Rough figures, taken from calculations and perturbed at random

Compound & Symmetry & Case & Theory & Remark & Result \\
\hline
ordered crystalline ZnGaInO4 & P2/m & Hf_{i} migration, charge state +4 & approximate DFT-HSE06 & In r2SCAN a form with the displaced host atom further from the guest, or the host further rearranged, lies up to 0.9 eV below the lowest compact form & migration barrier along [0 1 0] 1.27 eV \\
rhombohedral AlLaO3 & R-3c & C_{i} migration, charge state +4 & approximate DFT-r2SCAN & - & Em in the (0 0 1) plane 1.78 eV \\
zinc-blende ZnS & F-43m & V_{Zn}-mediated Be_{Zn} diffusion, charge state -2 & approximate DFT-r2SCAN & - & migration barrier in all three dimensions 1.23 eV \\
ZnSe & F-43m & Cr migration by the interstitial mechanism, zinc-blende, charge +2, unpaired electrons: 4 & approximate DFT-HSE06 & - & migration barrier in all three dimensions 0.8 eV \\
GeO2 & P3121 & S migration by the interstitial mechanism, α-quartz, charge +2 & approximate DFT-r2SCAN & - & migration barrier in all three dimensions 1.24 eV \\
CdTe & - & N_{i} migration, charge state +1, unpaired electrons: 2 & approximate DFT-r2SCAN & - & migration barrier in all three dimensions 1.04 eV \\
4H-SiC & P63mc & V_{Si}-mediated Al_{Si} diffusion, charge state -1, unpaired electrons: 2 & approximate DFT-r2SCAN & - & Em in the (0 0 1) plane 4.44 eV \\
Cu & Fm-3m & He migration by the interstitial mechanism, fcc & approximate DFT-r2SCAN & - & migration barrier in all three dimensions 0.18 eV \\
tetragonal TiSrO3 & I4/mcm & Zr_{i} migration, charge state +4 & approximate DFT-r2SCAN & - & migration barrier in all three dimensions 2.45 eV \\
Si3N4 & P63/m & Pd migration by the interstitial mechanism, β-phase, charge 0 & approximate DFT-HSE06 & - & migration barrier along [0 0 1] 0.28 eV \\
W & - & V_{W}-mediated Re_{W} diffusion & approximate DFT-r2SCAN & The final single points moved r2SCAN's barrier by +0.27 eV, so it depends on the k-points, or on which electronic state a run finds & migration barrier in all three dimensions 2.42 eV \\
fluorite-type CoSi2 & Fm-3m & V_{Co}-mediated Ta_{Co} diffusion & approximate DFT-r2SCAN & - & migration barrier in all three dimensions 2.93 eV \\
fluorite-type CaF2 & Fm-3m & Ge_{i} migration, charge state +2 & approximate DFT-r2SCAN & r2SCAN's barrier changed by -0.34 eV from the smaller supercell to the larger, so it may not be converged in the cell's size & migration barrier in all three dimensions 1.89 eV \\
Ni & - & C_{i} migration & approximate DFT-r2SCAN & - & migration barrier in all three dimensions 2.01 eV \\
SnO2 & P42/mnm & Cr migration by the interstitial mechanism, rutile, charge +3, unpaired electrons: 3 & approximate DFT-HSE06 & By the program's test, r2SCAN's top is a crossing of two electronic states, and not a smooth saddle & migration barrier along [0 0 1] 1.38 eV \\
bixbyite In2O3 & Ia-3 & V_{In}-mediated Ge_{In} diffusion, charge state -2 & approximate DFT-r2SCAN & - & migration barrier in all three dimensions 1.99 eV \\
GaP & - & V_{Ga}-mediated Al_{Ga} diffusion, charge state -3 & approximate DFT-r2SCAN & - & migration barrier in all three dimensions 2.15 eV \\
AlN & - & P_{i} migration, charge state -1 & approximate DFT-r2SCAN & - & migration barrier in all three dimensions 1.52 eV \\
LiTaO3 & R3c & Cl migration by the interstitial mechanism, rhombohedral, charge +1 & approximate DFT-r2SCAN & - & migration barrier in all three dimensions 0.72 eV \\
diamond-cubic C & Fd-3m & V_{C}-mediated Sb_{C} diffusion, charge state -1 & approximate DFT-r2SCAN & r2SCAN's barrier changed by -0.91 eV from the smaller supercell to the larger, so it may not be converged in the cell's size & migration barrier in all three dimensions 10.32 eV \\
rock-salt ZrN & Fm-3m & H_{i} migration & approximate DFT-r2SCAN & - & migration barrier in all three dimensions 1.38 eV \\
β-Ga2O3 & C2/m & Na_{i} migration, charge state +1 & approximate DFT-HSE06 & - & migration barrier along [0 1 0] 0.54 eV \\
hexagonal BN & P63/mmc & Mn_{i} migration, charge state +2, unpaired electrons: 5 & approximate DFT-r2SCAN & - & Em in the (0 0 1) plane 0.05 eV \\
anatase TiO2 & I41/amd & Al_{i} migration, charge state +3 & approximate DFT-r2SCAN & - & migration barrier in all three dimensions 1.15 eV \\
MoS2 & P63/mmc & K migration by the interstitial mechanism, bulk 2H, charge +1 & approximate DFT-HSE06 & r2SCAN's barrier changed by -0.35 eV from the smaller supercell to the larger, so it may not be converged in the cell's size & Em in the (0 0 1) plane 1.25 eV \\
α-quartz SiO2 & P3221 & V_{O}-mediated N_{O} diffusion, charge state +1 & approximate DFT-r2SCAN & r2SCAN's barrier changed by -0.33 eV from the smaller supercell to the larger, so it may not be converged in the cell's size; In r2SCAN a form with the empty site further from the guest, or the host further rearranged, lies up to 1.1 eV below the lowest compact form; The r2SCAN search in 72 sites also met a path whose top is at only about 3.4 eV & migration barrier in all three dimensions 3.86 eV \\
La2O3 & P-3m1 & P migration by the interstitial mechanism, hexagonal, charge +5 & approximate DFT-HSE06 & The lowest form's or the saddle's largest moves, in the smaller cell and then in HSE06, add up to over 0.8 Å, so HSE06's value is less sure & Em in the (0 0 1) plane 3.27 eV \\
rock-salt TaC & Fm-3m & B_{i} migration & approximate DFT-r2SCAN & - & migration barrier in all three dimensions 0.9 eV \\
zircon-type ZrSiO4 & I41/amd & Ga_{i} migration, charge state +1 & approximate DFT-r2SCAN & - & migration barrier along [0 0 1] 0.23 eV \\
ordered ferroelectric ZrHfO4 & Pc & Ar_{i} migration, charge state 0 & approximate DFT-r2SCAN & r2SCAN's barrier changed by -0.35 eV from the smaller supercell to the larger, so it may not be converged in the cell's size & migration barrier along [0 0 1] 1.56 eV \\
rock-salt TiC & Fm-3m & V_{Ti}-mediated Sn_{Ti} diffusion & approximate DFT-r2SCAN & The search reached its limit of time before it had tried every likely hop, so a lower path is likelier than usual; In r2SCAN the search met a form with two or more host atoms on other elements' sites, 4.6 eV under the path's top; The C atoms round a vacancy of Ti can bond to each other in many ways, of which a search meets only some & migration barrier in all three dimensions 5.52 eV \\
Co & P63/mmc & He migration by the interstitial mechanism, hcp & approximate DFT-r2SCAN & - & migration barrier in all three dimensions 0.19 eV \\